formula & space group & case & theory & remark & result \\
\hline
LuGaO3 & No. 148 & O-site vacancy & ML-DD-RSH-CAM & further charges may be stable & E(0/+) - E_VBM 4.55 eV \\
Ti3SnTe4 & No. 65 & - & ML-r²SCAN & - & estimated band-gap energy 0.00 eV \\
Ir2Nb3Mo4 & No. 130 & - & ML-r²SCAN & - & E_f -0.26 eV/atom \\
amorphous Si0.6Sr0.4O0.92N0.453 & - & - & ML-r²SCAN & a learned potential made the glass & estimated E_g (with band tails) 3.18 eV \\
Sr2MgCdAs2Te & No. 10 & - & ML-r²SCAN & - & estimated band-gap energy 1.52 eV \\
amorphous 49.1B2O3·39.6Y2O3·11.3PbO & - & - & ML-r²SCAN & a learned potential made the glass & static dielectric constant ε_0 11.7 \\
Nb2Se & No. 129 & Se vacancy hopping, path: the easiest & ML-r2SCAN+rVV10 on a learned potential's paths & - & migration energy 1.70 eV \\
β-Ga2O3/β-AlGaO3 heterojunction grown on β-Al0.5In0.5GaO3(010) & - & - & an ML model of a dielectric-dependent hybrid + spin-orbit coupling & this method failed a lab check & VBM of β-Ga2O3 relative to β-AlGaO3 0.02 eV \\
RbAg2YCl6 & No. 148 & - & ML-r2SCAN+rVV10 & - & E_f -1.81 eV/atom \\
R-3m Ba2NF(0001)/Fm-3m Mg2Sn(111) & - & - & ML-r2SCAN+rVV10 with HSE06 band edges & - & VBM of Ba2NF relative to Mg2Sn -1.07 eV \\
a-Ge0.9B0.1O0.78N0.78/4H-SiC & - & - & ML-r2SCAN with hybrid band edges & a learned potential made the glass; this method failed a lab check & conduction band offset (barrier for electrons) -0.07 eV \\
amorphous Sb17Se16S67 & - & - & ML-r2SCAN+D3 & a learned potential made the glass & estimated E_g excluding tail states 1.54 eV \\
P4/mmm TiAlN2(001) [rock salt (100)] on I41/amd LuVO4(100) & - & - & ML-r2SCAN+rVV10 with HSE06 band edges & this method failed a lab check & Schottky barrier Φ_n 0.44 eV \\
SrO2 & I4/mmm & Ga on O's site & an ML model of the study of a defect (r2SCAN, against HSE06's band edges) & further charges may be stable & defect formation energy at mid-gap under the most favorable growth conditions 4.73 eV \\
Fm-3m PbSe(100) on P2/c YTaO4(010) & - & - & ML-r2SCAN+rVV10 with HSE06 band edges & - & VBM of PbSe relative to YTaO4 3.92 eV \\
Rb2Te2 & P63/mmc & (10-10) surface, from the bulk band edges & ML-r2SCAN+rVV10 & - & ionization potential 3.28 eV \\